According to ML-r2SCAN meta-GGA, indium uranium oxide (In₃U₄O₁₂) (Im3̄m) has a Fermi-level spin polarization magnitude of 98.0 %.